Approximate values: calculated results with some random noise added.

The approximate r2SCAN (VASP, relaxed) number for the change in electron Schottky barrier height of Sb substituting for Si in atomic layer 2 of the interface between amorphous Ti0.50Si0.50 and Si (site 4, coordinated by 1 Ti and 4 Si, sample 15) is about -0.2 eV.
What does approximate HSE06 + SOC give for the change in electron Schottky barrier height of an amorphous Ti0.50Si0.50 contact on Si (sample 4) with Sn at void site 2 of the film, next to 1 Ti and 6 Si atoms? 0.3 eV.
The approximate r2SCAN (VASP, relaxed) value of the change in electron Schottky barrier height for As for Si in plane 3 (site 1, with 2 Ge and 2 Si as neighbours) at a contact of amorphous Ti0.50(Si,Ge)0.50 on Si0.5Ge0.5, sample 9 is -0.31 eV.
For the change in electron Schottky barrier height for Al_Si in the film at the a-Ti0.62(Si,Ge)0.38/Si0.5Ge0.5 interface (sample 4, site 4, neighbors: 6 Ti, 2 Ge, 2 Si), the approximate r2SCAN (VASP, relaxed) value is -0.07 eV.
As for S_Ge at the a-Ti0.50(Si,Ge)0.50/Si0.5Ge0.5 contact (plane 5, site 8, 1 Ge + 3 Si neighbours, wide sample 3), the change in electron Schottky barrier height with approximate r2SCAN (Ansatz, on VASP's structure) comes out at -0.3 eV.
We consider Sb for Si in plane 2 (site 1, with 4 Si as neighbours) at a contact of amorphous Pt0.50Si0.50 on Si, sample 1, for which the approximate r2SCAN (VASP, unrelaxed, k points: 2, spin orbit: False) change in electron Schottky barrier height is -0.70 eV.
Approximate HSE06 + SOC change in electron Schottky barrier height for Se-doped a-Ti0.50(Si,Ge)0.50/Si0.5Ge0.5 contact sample 13 (dopant on Si site 2, plane 4, coordination: 2 Ge + 2 Si): about -0.58 eV.
Q: What is the approximate r2SCAN (VASP, relaxed) change in electron Schottky barrier height for C in a void of the film (site 1, with 1 Ti as neighbours) at a contact of amorphous Ti0.50(Si,Ge)0.50 on Si0.5Ge0.5, wide sample 9? A: -0.04 eV.
Approximate r2SCAN (VASP, relaxed) puts the change in electron Schottky barrier height for the Sb_Ge defect with 5 Ti, 1 Ge and 1 Si neighbours in amorphous Ti0.50(Si,Ge)0.50 at its contact with the Si0.5Ge0.5 substrate (site 6, wide sample 4) at about 0.05 eV.
Note on the P impurity occupying Si site 1 in the amorphous Ni0.50Si0.50 contact film on Si (sample 3, neighbouring atoms: 1 Ni and 3 Si): change in electron Schottky barrier height with approximate r2SCAN (VASP, relaxed) is -0.17 eV.
